Every entry in this file is a machine-learned estimate of what the listed functional would return, not a calculated or measured result. Some random noise has been added.

What does ML-estimated HSE06 give for the binding energy (positive if they attract) (between neutral defects) of the Na(Ge)–Fe(Si) center in zinc-blende Si0.5Ge0.5 (ordered alloy phase)? 1.53 eV.
The ML-estimated HSE06 value of the trapping energy (energy released when the neutral cluster binds one more neutral interstitial) for silicon-I containing a single vanadium interstitial attached to a vacant site bordered by three Sn in substitutional positions is 2.34 eV.
The binding energy (positive if they attract) (between neutral defects) that ML-estimated HSE06 assigns to a defect pair of a vacant W site and a Ru dopant on a W site in 2H-WS<sub>2</sub> is 0.6 eV.
This section concerns a cluster of two Sb and two B substituted next to a vacancy in silicon-I (remark: all defects neutral), whose total vacancy-dopant binding energy in ML-estimated HSE06 is 4.55 eV.
Entry for Al(111) on TiSi2(010) (C49 structure) with an amount of hydrogen equivalent to 1/4 ML where the two meet (remark: not checked against measurements): ML-estimated r²SCAN relaxed adhesion energy (work per area to split the interface, minimized over which surface keeps the impurity) = 1.79 J/m2.
